Formula; Space group; Theory; Result
ordered Mg2Ta4Mo0.5W0.5Ir(100) slab; F-43m; ML-r2SCAN; vacuum work function 3.82 eV
NaTaO3(120) (orthorhombic perovskite type) with a Mo(110) overlayer; -; ML-r2SCAN+rVV10 with HSE06 band edges; electron Schottky barrier 0.08 eV